Approximate values from a learned model for materials that may not exist:

IrSn2 on AlGaAs2(110) by ML-r2SCAN with HSE06 band edges (remark: this method failed a lab check) => p-type Schottky barrier 0.73 eV
Li3Ca3TlBr6F4 (Cmc21) by ML-r2SCAN shifted to the HSE06 gap + SOC => direct optical absorption onset E_onset at 10 μm⁻¹ 5.17 eV